Estimated by a model fitted to DFT

## α-quartz SiO2 in P3221, substitutional Te on the O site and substitutional Fe on the Si site on neighbouring sites
ML-estimated HSE06 results
charge-neutral pair binding energy: 2.36 eV

## 4H-SiC, F_C-Co_i pair
estimated HSE06 results
binding energy, neutral complex from neutral partners: 2.41 eV

## baddeleyite (ZrO2), Fe on Zr's site next to interstitial H
ML-estimated HSE06 results
binding energy (positive if they attract) (Fe_Zr(0) + H_i(+1) → Fe_Zr–H_i(+1)): 0.33 eV

## diamond, Cu_i defect and Be at a site normally held by C side by side
estimated HSE06 results
complex binding energy for total charge -1: 3.87 eV

## B4 ZnO, K interstitial adjacent to the vanadium interstitial
ML-hybrid DFT (HSE06) results
E_bind (E_F at the CBM, isolated defects minus complex): -0.29 eV

## Ge-I, As on the Ge sublattice and an interstitial Mn atom side by side
ML-HSE06 results
binding energy (positive if they attract) (Fermi level at the conduction band's bottom): 0.3 eV

## cubic In2O3, 1NN complex of the Cl_i defect with B substituting for In
estimated HSE06 results
Fermi-level-dependent binding energy at the host's own trapped hole's level: 0.33 eV

## wurtzite GaN in P63mc, Nb on Ga's site next to interstitial H
ML-predicted HSE06 results
complex binding energy, Nb_Ga(+1) + H_i(-1) → Nb_Ga–H_i(0): 1.46 eV

## silicon, Pd_Si-Zn_Si complex
surrogate HSE06 results
fixed-charge binding energy for Pd_Si(+1) + Zn_Si(-1) → Pd_Si–Zn_Si(0): 1.93 eV

## 2H-WS2, Y in place of one W atom next to a H interstitial
ML-estimated HSE06 results
complex binding energy, Y_W(-1) + H_i(+1) → Y_W–H_i(0): 1.15 eV

## fluorite CeO2, extra, interstitial F atom beside F in place of one O atom
surrogate HSE06 results
fixed-charge binding energy (q = +1): 0.17 eV

## rhombohedral LaAlO3, Cu on Al's site next to interstitial Li
estimated HSE06 results
binding energy (attraction positive) for Cu_Al(-1) + Li_i(+1) → Cu_Al–Li_i(0): 0.5 eV

## hafnon, HfSiO4, Cu on Hf's site next to Zn on Si's site
surrogate HSE06 results
pair binding energy (Cu_Hf(-3) + Zn_Si(-2) → Cu_Hf–Zn_Si(-5)): -1.62 eV

## wurtzite AlN in P63mc, C on N's site next to Nb on Al's site
ML-predicted HSE06 results
complex binding energy for total charge +2: 0.39 eV

## BN in F-43m, O substituting for N paired with a Se_N substitution
surrogate HSE06 results
E_B (neutral): 2.11 eV

## wurtzite BeO, Ga occupying one O site and the In-on-Be substitution on neighbouring sites
surrogate HSE06 results
binding energy associated with Ga_O(-3) + In_Be(+1) → Ga_O–In_Be(-2): 3.99 eV

## polar orthorhombic HfO2, La on Hf's site next to S on O's site
ML-estimated HSE06 results
binding energy (attraction positive) for La_Hf(-1) + S_O(0) → La_Hf–S_O(-1): 0.25 eV

## α-Al2O3, Hf on Al's site next to Nb on Al's site
ML-HSE06 results
binding energy (positive if they attract) (Hf_Al(+1) + Nb_Al(0) → Hf_Al–Nb_Al(+1)): 0.72 eV

## rock-salt MgO, substitutional Ti on the Mg sublattice paired with a Fe interstitial
ML-estimated HSE06 results
complex binding energy for total charge +4: -1.6 eV

## ZB InP, Ca on In's site next to interstitial K
surrogate HSE06 results
fixed-charge binding energy (q = 0): 0.44 eV

## HfZrO4 in Pc, nearest-neighbor pair of an extra, interstitial H atom and an extra, interstitial Co atom, an ordered alloy
ML-HSE06 results
binding energy at E_F = the host's own trapped hole's level: -0.77 eV

## SiGe, ordered as zinc blende (the real alloy is random), Mg on the Si sublattice next to Zn on the Si sublattice
ML-HSE06 results
pair binding energy at total charge 0: 0.33 eV

## bixbyite Sc2O3, Cr_i-N_i complex
surrogate HSE06 results
stabilization energy of the pair in Cr_i(0) + N_i(-2) → Cr_i–N_i(-2): 1.29 eV

## zinc-blende GaSb in F-43m, interstitial H next to interstitial vanadium (V, which isn't a vacancy)
ML-estimated HSE results
binding energy (positive if they attract) (H_i(+1) + vanadium_i(+1) → H_i–vanadium_i(+2)): 0.16 eV